Q: What does ML-r2SCAN meta-GGA give for Ga2FePt (space group Fm-3m)?
A: The energy of formation is -0.25 eV/atom.

Task: estimate the ML-r2SCAN+rVV10 result for GaCaNaTeO6 (space group P312).
Answer: energy of formation -2.09 eV/atom

Q: What does ML-r2SCAN+U+rVV10 give for AgMo(PO4)F2 (space group Cmcm)?
A: The energy of formation is -2.11 eV/atom.

Task: estimate the ML-r2SCAN meta-GGA result for the yttrium uranium germanide Y3UGe3 (space group R3c).
Answer: energy of formation -0.85 eV/atom